These calculated values have been blurred a little, so none is exact

NiSi2 (Fm-3m), Nb migration by the vacancy mechanism, fluorite-type, on Ni's site, paired with a vacancy of Ni
functional: approximate r2SCAN meta-GGA
remark: The r2SCAN search in 96 sites also met a path whose top is at only about 2.6 eV
migration barrier (in all three dimensions): 2.52 eV

TiO<sub>2</sub> (P4<sub>2</sub>/mnm), La<sub>i</sub> diffusion, rutile, +3 charge state
functional: approximate HSE06 hybrid DFT
remark: The r2SCAN search in the smaller supercell gave a path whose top lies 0.3 eV above this path's highest saddle in that same cell; r2SCAN's barrier changed by -0.38 eV from the smaller supercell to the larger, so it may not be converged in the cell's size; In r2SCAN a form with the displaced host atom further from the guest, or the host further rearranged, lies up to 0.7 eV below the lowest compact form
migration barrier (in all three dimensions): 1.5 eV

BAs (F-43m), Ca<sub>i</sub> diffusion, zinc-blende, +2 charge state
functional: approximate r2SCAN meta-GGA
migration barrier (in all three dimensions): 2.49 eV

WS<sub>2</sub> (P6<sub>3</sub>/mmc), H<sub>i</sub> diffusion, bulk 2H, -1 charge state
functional: approximate r2SCAN meta-GGA
remark: r2SCAN's barrier changed by -0.10 eV from the smaller supercell to the larger, so it may not be converged in the cell's size
migration barrier (within the (0 0 1) plane): 0.14 eV

GaN, K<sub>i</sub> diffusion, +1 charge state
functional: approximate HSE06 hybrid DFT
migration barrier (within the (0 0 1) plane): 0.63 eV

Sc<sub>2</sub>O<sub>3</sub> (Ia-3), Zn<sub>i</sub> diffusion, bixbyite, neutral
functional: approximate HSE06 hybrid DFT
migration barrier (in all three dimensions): 0.94 eV

LiTaO<sub>3</sub> (R3c), N<sub>i</sub> diffusion, rhombohedral, -3 charge state
functional: approximate r2SCAN meta-GGA
migration barrier (in all three dimensions): 1.15 eV

CdTe, vacancy-assisted diffusion of substitutional magnesium on cadmium sites, -2 charge state
functional: approximate r2SCAN meta-GGA
migration barrier (in all three dimensions): 1.05 eV

LaAlO<sub>3</sub> (R-3c), Ar<sub>i</sub> diffusion, rhombohedral, neutral
functional: approximate HSE06 hybrid DFT
migration barrier (in all three dimensions): 1.19 eV

ZrO<sub>2</sub> (P2<sub>1</sub>/c), K<sub>i</sub> diffusion, monoclinic, +1 charge state
functional: approximate r2SCAN meta-GGA
migration barrier (along [0 1 0]): 2.1 eV

GaAs, Be<sub>i</sub> diffusion, +2 charge state
functional: approximate HSE06 hybrid DFT
migration barrier (in all three dimensions): 0.89 eV

BN (P6<sub>3</sub>/mmc), Sb<sub>i</sub> diffusion, hexagonal, -1 charge state
functional: approximate r2SCAN meta-GGA
remark: The lowest form's or the saddle's largest moves, in the smaller cell and then in HSE06, add up to over 0.8 Å, so HSE06's value is less sure
migration barrier (within the (0 0 1) plane): 0.24 eV

Cu2O (Pn-3m), C migration by the interstitial mechanism, cuprite, charge 0
functional: approximate HSE06 hybrid DFT
remark: In r2SCAN the search met a form with two or more host atoms on other elements' sites, 1.3 eV under the path's top
migration barrier (in all three dimensions): 1.82 eV

CaF<sub>2</sub> (Fm-3m), vacancy-assisted diffusion of substitutional scandium on calcium sites, fluorite-type, -1 charge state
functional: approximate r2SCAN meta-GGA
migration barrier (in all three dimensions): 2.12 eV

YOF (R-3m), B<sub>i</sub> diffusion, rhombohedral, -1 charge state
functional: approximate r2SCAN meta-GGA
remark: At the lowest form the closed shell isn't the lowest electronic state
migration barrier (within the (0 0 1) plane): 1.33 eV

GaP (F-43m), Zn migration by the interstitial mechanism, zinc-blende, charge +2
functional: approximate HSE06 hybrid DFT
migration barrier (in all three dimensions): 0.98 eV